Predictions of a model fitted to DFT for possibly hypothetical materials.

compound & symmetry & functional & net magnetization [μ_B/atom] \\
\hline
K$_3$RbV$_4$Pd$_8$S$_{16}$ & Ama2, orthorhombic & ML-r2SCAN & 0.001 \\
Y$_3$AgGa$_3$ & C2/m, monoclinic & ML-r2SCAN & 0.080 \\